Estimated by a model fitted to DFT

Crystal & Space group & System & Method & Remark & Result \\
\hline
rutile SnO2 & - & 1NN complex of the Zn-on-Sn substitution with substitutional C on the O site & estimated HSE06 & - & defect-pair binding energy for C_O(+6) + Zn_Sn(-1) → C_O–Zn_Sn(+5) 4.7 eV \\
Cu2O & Pn-3m & one F atom in an interstitial position with the Br-on-O substitution as its nearest neighbour & ML-estimated HSE06 & - & binding energy of the neutral pair 2.02 eV \\
wurtzite AlN & - & first-neighbour pair formed by substitutional Cl on the N site and Mg at a site normally held by Al & surrogate HSE06 & shallow levels aren't counted & charge transition level (0/-1) below the conduction band minimum 0.3 eV \\
C & Fd-3m & nearest-neighbour pair of one B atom in place of a host C atom and the O_i defect & ML-HSE06 & - & binding energy evaluated at the conduction band's bottom -1.49 eV \\
fluorite CeO2 & - & Ga on the O sublattice next to Mg substituting for Ce & surrogate HSE06 & shallow levels aren't counted & +3/+1 charge-state transition energy above the VBM 1.95 eV \\
monoclinic ZrO2 & - & complex of O at an interstitial site and one C atom in place of a host O atom at nearest-neighbour separation & surrogate HSE06 & - & binding energy (positive if they attract) (C_O(0) + O_i(-2) → C_O–O_i(-2)) 1.39 eV \\
α-Al2O3 & R-3c & Ag on Al's site next to interstitial O & estimated HSE06 & - & binding energy associated with Ag_Al(0) + O_i(0) → Ag_Al–O_i(0) 1.36 eV \\
hexagonal La2O3 & - & Fe_i-Li_i pair & ML-predicted HSE06 & - & binding energy (positive if they attract) (Fe_i(-2) + Li_i(-1) → Fe_i–Li_i(-3)) 0.15 eV \\
m-HfO2 & - & nearest-neighbour pair of one C atom in place of a host Hf atom and Li at an interstitial site & ML-HSE06 & - & binding energy, neutral complex from neutral partners 2.8 eV \\
MoS2 & P63/mmc & interstitially diffusing Cl, q = +1, bulk 2H & ML-estimated HSE06 & - & migration enthalpy 0.81 eV \\
bixbyite Sc2O3 & - & Be_Sc-P_Sc pair & surrogate HSE06 & shallow levels aren't counted & ε(+3/+2) referenced to the valence band edge 0.61 eV \\
Hf0.5Zr0.5O2 in hafnia's polar orthorhombic form, with Hf and Zr in alternate (001) planes & - & P at a site normally held by Hf in the first coordination shell of an extra C atom between lattice sites & ML-predicted HSE06 & shallow levels aren't counted & transition level above valence band (+3/+1) 3.1 eV \\
wurtzite GaN & P63mc & Se-on-N substitution immediately neighbouring substitutional Ge on the Ga site & estimated HSE06 & - & binding energy of the neutral pair -0.7 eV \\
BAs & F-43m & Si(i) carrying total charge -1, zinc-blende & ML-predicted HSE06 & - & rate-limiting migration barrier 1.44 eV \\
zinc-blende GaAs & - & nearest-neighbour configuration of Ga substituting for As and the Ta-on-Ga substitution & estimated HSE06 & shallow levels aren't counted & thermodynamic charge transition level (0/-1) from the valence band 1.21 eV \\
zinc-blende CdTe & - & substitutional arsenic on the tellurium sublattice paired with manganese substituting for cadmium & surrogate HSE06 & - & binding energy (positive if they attract) (As_Te(0) + Mn_Cd(+1) → As_Te–Mn_Cd(+1)) 0.44 eV \\
3C-SiC & F-43m & Be on Si's site next to interstitial O & ML-HSE06 & shallow levels aren't counted & 0/-1 thermodynamic level below the CBM 1.06 eV \\
BeO & P63mc & Ge hopping via vacancies, wurtzite, on Be's site, paired with a vacancy of Be, charge -2 & ML-r2SCAN & - & migration energy 2.24 eV \\
β-Si3N4 & P63/m & Ga at a Si site paired with Re in place of one Si atom & ML-estimated HSE06 & shallow levels aren't counted & -2/-3 thermodynamic level (from VBM) 5.66 eV \\
diamond cubic Si & - & titanium replacing a silicon atom beside an In_Si substitution & estimated HSE06 & - & binding energy for all-neutral constituents 0.4 eV \\
bulk 2H-WSe2 & - & Li at a site normally held by W directly beside the N-on-Se substitution & surrogate HSE06 & - & binding energy (positive if they attract) (Fermi level at the valence band's top) 0.61 eV \\
crystalline InGaZnO4, with Ga and Zn ordered in rows & - & O occupying one Zn site next to an interstitial Cr atom & ML-HSE06 & - & binding energy for E_F pinned at the valence band's top -0.66 eV \\
anatase TiO2 & - & N at a site normally held by O in the first coordination shell of Lu substituting for Ti & surrogate HSE06 & shallow levels aren't counted & ε(+1/-2) above the valence band maximum 2.26 eV \\
diamond-cubic Ge & Fd-3m & tellurium substituting for germanium next to an extra, interstitial chlorine atom & ML-estimated HSE06 & shallow levels aren't counted & CBM-referenced depth of ε(+3/+2) 0.68 eV \\